Machine-learning estimates, not calculations

{"compound": "bixbyite Y2O3", "system": "nearest-neighbour configuration of N at a site normally held by O and the Cl_O substitutional defect", "method": "surrogate HSE06", "remark": "shallow levels aren't counted", "energy of the +3/+1 transition above the valence band top [eV]": 1.69}
{"compound": "silicon", "system": "Zn_Si-Fe_i pair", "method": "ML-estimated HSE06", "remark": "shallow levels aren't counted", "energy of the 0/-1 transition above the valence band top [eV]": 0.63}
{"compound": "polar orthorhombic HfO2", "system": "single Lu atom replacing Hf in the first coordination shell of W substituting for Hf", "method": "surrogate HSE06", "remark": "shallow levels aren't counted", "transition level above valence band (0/-1) [eV]": 3.67}
{"compound": "wurtzite AlN", "space_group": "P63mc", "system": "substitutional P on the Al site directly beside As substituting for N", "method": "estimated HSE06", "remark": "shallow levels aren't counted", "+2/0 level relative to the VBM [eV]": 3.73}
{"compound": "germanium", "system": "As on Ge's site next to interstitial Li", "method": "ML-predicted HSE06", "remark": "shallow levels aren't counted", "+2/0 charge-state transition energy above the VBM [eV]": 0.56}
{"compound": "corundum (Al2O3)", "system": "Sn_Al-Zn_Al complex", "method": "ML-HSE06", "remark": "shallow levels aren't counted", "ε(0/-2) above the valence band maximum [eV]": 6.29}
{"compound": "hexagonal La2O3", "space_group": "P-3m1", "system": "Zr on the La sublattice as a nearest neighbour of Ti at a site normally held by La", "method": "ML-predicted HSE06", "remark": "shallow levels aren't counted", "transition level above valence band (+2/+1) [eV]": 3.89}
{"compound": "bixbyite Sc2O3", "system": "1NN complex of B at a site normally held by Sc with the Mg-on-Sc substitution", "method": "ML-predicted HSE06", "remark": "shallow levels aren't counted", "-1/-3 charge-state transition energy above the VBM [eV]": 5.53}